Machine-learning estimates, not calculations

surrogate DFT-HSE06 gives Mg on Ga's site next to interstitial Mn in beta-Ga2O3 (C2/m) a binding energy (positive if they attract) (Mg_Ga(-1) + Mn_i(0) → Mg_Ga–Mn_i(-1)) of 0.2 eV.